## Br3FrSi in R3m
ML-r2SCAN+rVV10 results
electron density of states mass: 0.73 m_e

## BaRaHoBiO6 in Pnma
ML-r²SCAN results
electron density of states mass: 0.54 m_e

## KNd2NbO6 in Pmm2
ML-r²SCAN results
electron density of states mass: 2.43 m_e

## yttrium gold manganese oxide YAuMn2O7 in C2
ML-r2SCAN+U results
electron density of states mass: 2.9 m_e

## B5BeNaO10Rb2 in C2/c
ML-r²SCAN results
electron density of states mass: 0.55 m_e

## cesium potassium copper arsenide CsK4CuAs2 in P6_3/mmc
ML-r2SCAN+rVV10 results
electron density of states mass: 0.236 m_e

## CCoKLiO7P in P2_1
ML-r2SCAN+U results
electron density of states mass: 21.8 m_e

## lithium propanoate (C3H5LiO2) in P2_1/c
ML-r2SCAN+rVV10 results
electron density of states mass: 6.1 m_e

## H24C21S4BrN2 in Cc
ML-r2SCAN+rVV10 results
electron density of states mass: 8.0 m_e

## rubidium lithium cadmium antimonide Rb2Li2CdSb2 in R-3m
ML-r2SCAN+rVV10 results
electron density of states mass: 0.31 m_e

## K2LaYO4 in P-3m1
ML-r²SCAN results
electron density of states mass: 1.62 m_e

## K2MgSe2 in Ibam
ML-r2SCAN+rVV10 results
electron density of states mass: 0.28 m_e

## Lu2MgS2Se2 in R-3m
ML-r2SCAN+rVV10 results
electron density of states mass: 1.27 m_e

## sodium radium aluminum fluoride NaRa2Al2F11 in I4/mmm
ML-r²SCAN results
electron density of states mass: 0.51 m_e

## AgGa3P2Se2 in P-4m2
ML-r2SCAN+rVV10 results
electron density of states mass: 0.114 m_e

## Mg2SnGeP4 in P2
ML-r²SCAN results
electron density of states mass: 0.67 m_e

## Na2ReBr5 in Pmn21
ML-r²SCAN results
electron density of states mass: 10.3 m_e

## barium palladium fluoride Ba2PdF6 in Cmce
ML-r²SCAN results
electron density of states mass: 25.2 m_e

## rubidium indium uranium selenide Rb2InUSe4 in P2/m
ML-r2SCAN+rVV10 results
electron density of states mass: 6.1 m_e

## Ca3Ge2O7 in Ima2
ML-r²SCAN results
electron density of states mass: 0.43 m_e

## CaNbRuAl intermetallic in F-43m
ML-r²SCAN results
electron density of states mass: 1.02 m_e

## AgBiSeTe in P3m1
ML-r2SCAN+rVV10 results
electron density of states mass: 0.38 m_e

## Br4Cl2OsTl2 in C2/m
ML-r2SCAN+rVV10 results
electron density of states mass: 5.9 m_e

## Cl8H2SrZr in P-1
ML-r2SCAN+rVV10 results
electron density of states mass: 7.1 m_e

## Be2PH in R-3m
ML-r²SCAN results
electron density of states mass: 0.97 m_e

## BeSb2 in P21/c
ML-r²SCAN results
electron density of states mass: 1.04 m_e

## AtNRa2 in R-3m
ML-r2SCAN+rVV10 results
electron density of states mass: 0.62 m_e

## CeF6SSb in Cm
ML-r2SCAN+rVV10 results
electron density of states mass: 11.4 m_e

## Ba2Fe3Sb(PO4)6 in R3
ML-r2SCAN+U results
electron density of states mass: 20.3 m_e

## calcium lanthanum nickel selenide CaLa2NiSe6 in P2_1/c
ML-r²SCAN results
electron density of states mass: 1.79 m_e

## GeO6V2 in C2/m
ML-r2SCAN+U results
electron density of states mass: 5.4 m_e

## Bi6Ga2MgRa6Sb2 in Cmce
ML-r2SCAN+rVV10 results
electron density of states mass: 0.93 m_e